Calculated results with some random noise added

approximate HSE06 predicts that Be on C's site next to interstitial H in C (space group Fd-3m) has a neutral complex dissociation energy of 4.8 eV.